Ba8Ga7BiO20 [Ima2] by ML-HSE06 => predicted energy band gap 4.11 eV
Ba10Bi4O3 [I4/mmm] by ML-r2SCAN => formation enthalpy -1.70 eV/atom
amorphous Al0.6Ga0.4O1.5 on GaSb by ML-r²SCAN with hybrid band edges (remark: a learned potential made the glass; this method failed a lab check) => conduction band discontinuity ΔE_c (positive if higher in Al0.6Ga0.4O1.5) 1.16 eV
K2PTaS2Se2 [Fdd2, no. 43] by ML-r²SCAN+rVV10 => bulk modulus B_0 19.9 GPa